compound & space group & functional & predicted E$_{gap}$ [eV] \\
\hline
Ba2Ce3Te8 & R-3m & ML-r2SCAN meta-GGA & 0.20 \\